Machine-learning estimates, not calculations

Crystal  Symmetry  System  Method  Remark  Result
tetragonal SrTiO3  I4/mcm  complex of As substituting for Ti and Mg at a Ti site  ML-predicted HSE06  -  binding energy (positive if they attract) (As_Ti(+1) + Mg_Ti(0) → As_Ti–Mg_Ti(+1)) 0.21 eV
Ag  Fm-3m  vacancy-assisted As on Ag sites (with V_Ag), fcc  estimated r2SCAN  -  long-range migration barrier 0.51 eV
C  Fd-3m  Cr interstitial and substitutional P on the C site on neighbouring sites  ML-estimated HSE06  -  pair binding energy at total charge 0 2.49 eV
AlAs  -  Zr_Al–V_Al complex [-2], zinc-blende  surrogate HSE06  -  diffusion barrier 2.09 eV
bulk hexagonal BN  -  substitutional Ta on the B site with the V_N defect as its nearest neighbour  surrogate HSE06  shallow levels aren't counted  -1/-2 level relative to the VBM 5.45 eV
cubic GaAs  -  extra, interstitial H atom beside Al in place of one Ga atom  ML-estimated HSE06  -  neutral binding energy 0.08 eV
monoclinic HfO2  -  nearest-neighbor pair of a Cu atom at an interstitial site and Nb at a Hf site  ML-estimated HSE06  shallow levels aren't counted  thermodynamic charge transition level (+2/+1) from the valence band 3.43 eV
fluorite CeO2  -  Mn interstitial directly beside one Fe atom in an interstitial position  surrogate HSE06  shallow levels aren't counted  location of ε(+2/+1) above the valence band edge 2.59 eV
YF3  Pnma  Co migration by the interstitial mechanism, orthorhombic, charge +1  ML-r2SCAN  -  migration energy 1.36 eV
rock-salt MgO  -  N_O-Be_i pair  ML-HSE06  shallow levels aren't counted  transition level below conduction band (+1/-1) 0.26 eV
SnO2  -  S on O moving with a neighbouring V_O [0], rutile  ML-estimated r2SCAN  -  migration enthalpy 2.99 eV
wurtzite GaN  P63mc  extra, interstitial F atom paired with a Ga interstitial  surrogate HSE06  -  binding energy of the +2 complex 2.25 eV